# ML estimates for materials that may not exist (not simulated directly)

We ran an ML model of a dielectric-dependent hybrid with spin–orbit coupling on Ca0.5Pb0.5Zr0.5Ge0.5O3/BiSc0.5Al0.5O3, pseudomorphic on KTaO3(001) (remark: this method failed a lab check) and found that its valence band offset (Ca0.5Pb0.5Zr0.5Ge0.5O3 relative to BiAl0.5Sc0.5O3) is 0.33 eV.